At the ML-r2SCAN meta-GGA level, monoclinic K2 Mn1 Sc1 Se4 (P2/m) shows a DOS at EF of 0.255 per eV per atom.
At the ML-r2SCAN meta-GGA level, Sc5SiSe4 (Immm) shows a DOS at EF of 0.443 per eV per atom.